ZrB12/AlSb (110) Schottky contact | ML-r²SCAN | interface energy 1.27 J/m²
junction between GaAs1−xSbx (x = 0.6875) and AlAs1−xSbx (x = 0.75) grown on GaSb(001) | ML-HSE06 + SOC (remark: this method failed a lab check) | hole barrier from the first layer into the second 0.48 eV
Ba2YTaS6 [Fm-3m], (110) surface, from the bulk band edges | ML-r²SCAN+rVV10 | ionization potential 5.93 eV
aluminium orthovanadate (AlVO4) [I-4], Co substituting for Al (Co_Al) | ML-r²SCAN with HSE06 band edges (remark: further charges may be stable) | transition level above valence band (+1/0) 1.27 eV
Br4Cl12K12MgMn [Fm-3m], 300 K | ML-r²SCAN | isotopically pure lattice thermal conductivity 0.94 W/(m K)
KNaZn3O4 [Cm] | ML-TASK | predicted band gap 2.88 eV
Sr9Ca3Zr20 [R-3c] | ML-r²SCAN (remark: without LO-TO splitting) | top optical phonon 209 cm⁻¹
B2S9Te2 [P2/c] | ML-HSE | energy of formation -0.11 eV per atom
ZrN (001) (rock salt structure) with a Sc (0001) overlayer | ML-r²SCAN+rVV10 (remark: this method failed a lab check) | work of separation 2.73 J/m²
palladium(IV) fluoride (PdF4) [I41/a], (310) facet, from the bulk band edges | ML-HSE | ionization potential 10.89 eV
amorphous 64.7SiO2–19.8B2O3–15.6TiO2 (mol%) | ML-r²SCAN with HSE06's shift (remark: a learned potential made the glass; this method failed a lab check) | predicted Tauc gap 5.09 eV
As3Be2PSi2 [C2], Ga substituting for Si (GaSi) | ML-HSE (remark: further charges may be stable) | transition level above valence band (0/-1) 0.04 eV